Learned estimates of DFT results for real and hypothetical materials

Calculations on Mo2OS3(20-1) (#8) with ML-r2SCAN+rVV10 yield an ionisation energy of 5.76 eV.

Calculations on Bi41As16S43 glass (at.%) with ML-r2SCAN+rVV10 (remark: a learned potential made the glass) yield an E_form of -0.17 eV/atom.

With ML-HSE06+SOC, we obtain for the interface of ZnSe with InAlAs (In content 56.25%) grown on InP(001) (remark: this method failed a lab check) a conduction band offset of In0.5625Al0.4375As with respect to ZnSe of -0.10 eV.

With ML-r2SCAN+rVV10, we obtain for the Ba2ZrS4(001) [I4/mmm]/Ni(100) [Fm-3m] interface, coincidence cell 3 (remark: this method failed a lab check) a work of separation W_sep of 1.75 J/m².

Calculations on the interface of ZnTe with In0.5625Ga0.4375As0.625Sb0.375 grown on ZnTe(001) with ML-HSE06+SOC (remark: this method failed a lab check) yield a valence band offset of ZnTe with respect to In0.5625Ga0.4375As0.625Sb0.375 of -0.41 eV.

Calculations on Rb2Zn13Se14(112) (#115) (from the bulk band edges) with ML-HSE06 yield an ionisation energy of 5.68 eV.

With ML-r²SCAN, we obtain for a neutral Ru vacancy in V3MoRu2 (P4/mmm) (Ru-rich) a formation energy E_f of 2.51 eV.

With an ML model of the study of adsorption in HSE06 (starting from r2SCAN's structures), we obtain for the (0001) surface of ZnMnTeO6 (P312) an adsorption energy E_ads of N at the HSE06 level of 3.40 eV.

With ML-r²SCAN, we obtain for BiNb/amorphous SiO2 (remark: a learned potential made the glass) an unrelaxed work of separation of 0.04 J/m².

Calculations on the Te–Ba antisite pair in BaMgTe2 (#122) (charge: 0) with ML-r²SCAN yield a close anti-site pair energy of 3.94 eV.

Calculations on GaS2 (#2) with ML-HSE06 yield an estimated band gap E_g of 2.16 eV.

With ML-r2SCAN and r2SCAN+rVV10, we obtain for KI (Cmcm) a static relative permittivity of 5.50.

Calculations on Fm-3m KF(100) on P42/nmc HfO2(001), fit 3 with ML-r2SCAN+rVV10 with HSE06 band edges yield a valence band offset of KF with respect to HfO2 of -0.26 eV.

With ML-r2SCAN+rVV10, we obtain for Mg2TaO4(20-1) (#8) an ionisation energy of 3.48 eV.

Calculations on the Sc2O3(100) [Ia-3]/HfO2(001) [P4_2/nmc] interface with ML-r2SCAN+rVV10 (remark: this method failed a lab check) yield a work of separation W_sep of 1.83 J/m².

With ML-HSE06+SOC, we obtain for the interface of SiGe (Ge content 71.875%) with ZnMgS (Zn content 25%) grown on Si0.625Ge0.375(001) (remark: this method failed a lab check) a conduction band offset of Zn0.25Mg0.75S with respect to Si0.28125Ge0.71875 of 0.25 eV.